Compound & Space group & System & Theory & Remark & Result \\
\hline
amorphous Co37Ni25Al25Bi13 & - & - & ML-r²SCAN & a learned potential made the glass; the modulus is about 15% above a fully relaxed glass's & Young's modulus 97 GPa \\
amorphous Nb49Y33W10Zr8 oxide & - & - & ML-r2SCAN+rVV10 & a learned potential made the glass & mass density 5.2 g/cc \\
rhombohedral gallium selenide & R3m & F incorporated on the Se sublattice (F$_{Se}$) & ML-HSE & further charges may be stable & donor level (1+/0) above E$_v$ 0.8 eV \\
tetragonal Ag$_4$LaGeSe$_4$O$_4$ & I4$_1$/a & - & ML-r2SCANh & - & formation enthalpy -1.1 eV per atom \\
CoAu2Te5 & P2/m & - & ML-r2SCAN+rVV10 & - & formation enthalpy -0.1 eV per atom \\
ZrSe$_3$ monolayer in contact with NiSi$_2$(111) & - & - & ML-r2SCAN+rVV10 & - & rigid work of separation 1.0 J/m2 \\
a-Hf$_{0.6}$Sc$_{0.4}$O$_{1.8}$ on top of 4H-SiC & - & - & ML-r2SCAN with hybrid band edges & a learned potential made the glass; this method failed a lab check & conduction band discontinuity ΔE$_c$ (positive if higher in Hf$_{0.6}$Sc$_{0.4}$O$_{1.8}$) 0.8 eV \\
silicon yttrium aluminum oxynitride glass (Si$_{0.58}$Y$_{0.37}$Al$_{0.05}$O$_{0.952}$N$_{0.559}$) & - & - & ML-r²SCAN & a learned potential made the glass & energy of formation per atom -2.5 eV per atom \\